Machine-learning estimates for possibly hypothetical materials (not calculations).

Calculations on a (22-1)-oriented Y₄SiAsSe₂ surface (space group #10) with ML-RPBE yield a DFT (RPBE) adsorption energy for N* of -0.34 eV.
With an ML model of the study of adsorption in HSE06 (starting from r²SCAN+rVV10's structures), we obtain for a (111)-oriented AuIn₃ surface (space group #221) an adsorption energy E_ads of O at the HSE06 level of 1.02 eV.
Calculations on a (331)-oriented PtIrMg₆Sr₂ surface (space group #225) with ML-DFT-r2SCAN yield an E_ads(H) from r2SCAN of -0.66 eV.
Calculations on a (20-21)-oriented ScPt surface (space group #194) with ML-BEEF-vdW, on RPBE's structures yield an energy of adsorption Ead of hydrogen at the BEEF-vdW level of -0.49 eV.
With ML-RPBE, we obtain for a (103)-oriented Al₃Pt₂Rh surface (space group #123) a DFT (RPBE) adsorption energy for H* of -0.25 eV.
With ML-RPBE, we obtain for a (110)-oriented Hf₂MnCr₃ surface (space group #99) a ΔE_ads(CO) at the RPBE level of -2.36 eV.
With an ML model of the study of adsorption in HSE06+D4 (starting from r²SCAN's structures), we obtain for a (100)-oriented Co₃Sc₃HfC₇ surface (space group #225) an E_ads of OH (HSE06+D4) of -1.85 eV.
Calculations on the (110) surface of Al3ScN4 (space group Pm-3m) with ML-DFT-r2SCAN yield a r²SCAN adsorption energy of CH₃ of 0.71 eV.
Calculations on a (221)-oriented Ni₅Cr₃ surface (space group #65) with ML-RPBE yield a DFT (RPBE) adsorption energy for H* of -0.67 eV.
With ML-DFT-r2SCAN, we obtain for the (10-1) surface of La7Nb16Co32 (space group Cm) an E_ads(H) from r2SCAN of -0.97 eV.
Calculations on a (11-20)-oriented ZnAg₄Sr surface (space group #187) with ML-DFT-r2SCAN yield a r²SCAN adsorption energy of OOH of 2.10 eV.
Calculations on the (100) surface of CaMgAu6 (space group P4/mmm) with ML-DFT-r2SCAN yield a r²SCAN adsorption energy of NH₃ of -0.94 eV.
Calculations on a (100)-oriented Pd₂RhGe₃ surface (space group #14) with ML-DFT-r2SCAN yield a r²SCAN adsorption energy of OH of -0.17 eV.
Calculations on a (001)-oriented Ga₅PdU surface (space group #123) with ML-RPBE yield a ΔE_ads(HCOO) at the RPBE level of -1.13 eV.
Calculations on a (100)-oriented Ta₂Ti₄C₅ surface (space group #12) with an ML model of the study of adsorption in HSE06 (starting from r²SCAN's structures) yield an adsorption energy E_ads of H at the HSE06 level of -1.27 eV.
Calculations on a (102)-oriented Sn₂HgBeAs₄ surface (space group #121) with ML-DFT-r2SCAN yield an E_ads(H) from r2SCAN of -0.37 eV.
With an ML model of the study of adsorption in HSE06+D4 (starting from r²SCAN's structures), we obtain for the (112) surface of Pd3Pt3Al2 (space group Pmmm) an E_ads of CO (HSE06+D4) of -2.06 eV.
Calculations on a (31-1)-oriented La₂Sc₂N₃ surface (space group #12) with an ML model of the study of adsorption in HSE06 (starting from r²SCAN's structures) yield an adsorption energy E_ads of H at the HSE06 level of -1.03 eV.
Calculations on a (201)-oriented CoPd₆La surface (space group #123) with ML-RPBE yield a DFT (RPBE) adsorption energy for O* of 0.17 eV.
With an ML model of the study of adsorption in HSE06+D4 (starting from r²SCAN's structures), we obtain for a (10-12)-oriented CrTaCa₂C₂N₂ surface (space group #194) a ΔE_ads of S (HSE06-D4) of -2.87 eV.
With ML-DFT-r2SCAN, we obtain for the (012) surface of Nb3V3Cr5Ga (space group Immm) an E_ads(O) from r2SCAN of -2.93 eV.
Calculations on the (001) surface of Nb2Se (space group C2/m) with ML-DFT-r2SCAN yield a r²SCAN adsorption energy of CO of -1.26 eV.
Calculations on a (0001)-oriented Mo₂Ti₆Y₂NaN₁₁ surface (space group #166) with ML-DFT-r2SCAN yield an E_ads(H) from r2SCAN of -0.38 eV.
With ML-DFT-r2SCAN, we obtain for a (001)-oriented Ru₅B₃ surface (space group #140) a r²SCAN adsorption energy of NH₃ of -1.12 eV.